formula & symmetry & system & functional & remark & result \\
\hline
a-AlHfOxNy (Al:Hf = 71:29, O:N = 53:47) & - & - & ML-r2SCAN+rVV10 & a learned potential made the glass & mass per unit volume 5.57 g/cc \\
BaCoIrO6 & P312 & - & ML-DFT-HSE06 & - & estimated energy gap 1.17 eV \\
KCl(110)/Co(0001) interface & - & - & ML-r2SCAN+rVV10 with HSE06 band edges & - & electron injection barrier 2.51 eV \\
Na2NiMn2O6 & Cmce, #64 & - & ML-r2SCAN+U & - & electron effective mass m* 2.55 m_e \\
NiPdW2Se4S4 (0 1 0) surface & Cmm2, #35 & from the bulk band edges & ML-DFT-HSE06 & - & IP 5.86 eV \\
Mo3Ti deposited on amorphous ZrO2 & - & - & ML-DFT-r2SCAN & a learned potential made the glass & unrelaxed W_ad 3.31 J/m2 \\
amorphous Sb74Si18Mg8 oxide & - & - & ML-r2SCAN+rVV10 & a learned potential made the glass & mass per unit volume 5.01 g/cc \\
Pt3Hf deposited on amorphous HfO2, with 4.5 interfacial O atoms per nm² & - & - & ML-DFT-r2SCAN & a learned potential made the glass; this method failed a lab check & effective gate work function φ_m,eff 5.08 eV \\
AgTiO2 & P6_3/mmc, #194 & - & ML-DFT-HSE06 & - & formation enthalpy -2.19 eV/atom \\
Pnma PbBr2(100) on Fddd RuAl2(001) & - & - & ML-r2SCAN+rVV10 with HSE06 band edges & - & valence band lineup (PbBr2 measured from RuAl2) -2.57 eV \\
Na2CuBr4 & C2/m, #12 & - & ML-r2SCAN+U+rVV10 & - & hole effective mass m_p* 3.4 m_e \\
HoFeAl & Amm2, #38 & - & ML-DFT-r2SCAN & 4f levels left out & estimated energy gap 0.00 eV \\
amorphous Ni31Co32La14Ta23 & - & - & ML-DFT-r2SCAN & a learned potential made the glass & energy of formation ΔE_f -0.01 eV/atom \\
amorphous Si84Mo16 oxynitride with 79% N & - & - & ML-r2SCAN+rVV10 & a learned potential made the glass & mass per unit volume 3.49 g/cc \\
K2ZnSiO4 & Pmn21 & (010) surface, from the bulk band edges & ML-DFT-r2SCAN & - & IP 3.79 eV \\
MgGa2O4(001)/Cu(111) interface & - & - & ML-r2SCAN+rVV10 with HSE06 band edges & - & electron injection barrier 1.66 eV \\
Cd2FeNbO6 & R3, #146 & - & ML-r2SCAN+U & - & G 59 GPa \\
monolayer WSi2N4 on Pd(110) & - & - & ML-r2SCAN+rVV10 & - & work per unit area to rigidly separate the interface 0.77 J/m2 \\
ZrCo2 & Fd-3m & (311) surface & ML-DFT-r2SCAN & - & electron work function 3.97 eV \\
K2BeTe2 & Ibam & - & ML-r2SCAN+rVV10 & - & electron effective mass m* 0.77 m_e \\
Ti6C2O2N & C2/m, #12 & - & ML-DFT-r2SCAN & - & formation enthalpy -1.80 eV/atom \\
magnesium metagermanate & Cmcm, #63 & carbon-on-oxygen substitution (CO) & ML-DFT-HSE06 & further charges may be stable & (0/1-) CTL above the VBM 3.34 eV \\
a-Si0.53La0.39Ta0.08O1.845 & - & - & ML-DFT-r2SCAN & a learned potential made the glass & estimated E_g (with band tails) 4.41 eV \\
Si1−xGex (x = 0.875)/In0.3125Al0.375Ga0.3125As heterojunction on a (001) Ge0.875Sn0.125 substrate & - & - & ML-HSE06 + SOC & this method failed a lab check & conduction band lineup (In0.3125Al0.375Ga0.3125As measured from Si0.125Ge0.875) 0.13 eV \\